Surrogate-model predictions

formula & space group & case & method & result \\
\hline
β-Si3N4 & P63/m & Mg on Si's site next to Sr on Si's site & ML-estimated hybrid DFT (HSE06) & association energy for p-type limit, E$_{F}$ = E$_{v}$ (energy released on pairing) 2.07 eV \\
cubic scandium sesquioxide & Ia-3 & Mg substituting for Sc paired with Sn substituting for Sc (MgSc–SnSc) & surrogate hybrid DFT (HSE06) & association energy for neutral defects (energy released on pairing) 4.47 eV \\